| crystal | symmetry | case | method | remark | result |
|---|---|---|---|---|---|
| Yb3Gd3NbSbO14 | C2 | - | ML-r²SCAN | - | m_e* 33 m_e |
| Sr15Al10Si6Sn9 | Cmcm | - | ML-r²SCAN | - | ħω_p 1.27 eV |
| Ca2TeSe | P4/mmm | - | ML-r²SCAN+rVV10 | - | m_h* 0.61 m_e |
| PtIn2(110) (Fm-3m)/Ga2S3(010) (Cc) interface | - | - | ML-r²SCAN+rVV10 with HSE06 band edges | this method failed a lab check | Φ_Bn 1.45 eV |
| Al5CuSe4S4 | F-43m | - | ML-r²SCAN | - | isotopically pure average lattice thermal conductivity at 300 K (r2SCAN, BTE) 5.4 W m-1 K-1 |
| CaTiO3/CaSnO3, strained to NaNbO3 (001) | - | - | an ML model of a dielectric-dependent hybrid + spin-orbit coupling | this method failed a lab check | conduction-band offset (CaSnO3 minus CaTiO3) 0.54 eV |
| PbHf0.75Ti0.25O3/LaSc0.75Y0.25O3 on Ba0.5Sr0.5TiO3(001) | - | - | an ML model of a dielectric-dependent hybrid + spin-orbit coupling | this method failed a lab check | conduction-band offset (LaSc0.75Y0.25O3 minus PbHf0.75Ti0.25O3) 2.40 eV |
| Zr2MoSi2 | P4/mbm | (211) surface | ML-r²SCAN | - | r²SCAN adsorption energy of S -3.42 eV |
| Hf3Zr/amorphous Al2O3 | - | - | ML-r²SCAN | a learned potential made the glass; this method failed a lab check | effective metal work function 3.67 eV |
| Na2In2GeS6 | Cc | In_Na center | ML-r²SCAN with HSE06 band edges | further charges may be stable | acceptor ionization energy (0/1−) 2.82 eV |
| PbHfO3/Ba0.5Sr0.5ZrO3 on LaAl0.5Lu0.5O3(001) | - | - | an ML model of a dielectric-dependent hybrid + spin-orbit coupling | this method failed a lab check | valence-band offset (PbHfO3 minus Ba0.5Sr0.5ZrO3) 1.21 eV |
| MgTiO(PO4) | P21/c | - | ML-r²SCAN+U and HSE06 | - | static dielectric constant ε_0 8.4 |